Q: What does ML-r2SCAN give for the Al-Zn-Ag-Sn compound Al3Zn12Ag2Sn (space group #38)?
A: The E_coh with spin-orbit coupling is 2.1 eV atom⁻¹.

Q: What does ML-r2SCAN give for Ba8Ga2P8Rh4O37 (space group #2)?
A: The zero-point vibrational energy (ZPVE) is 80 meV/atom.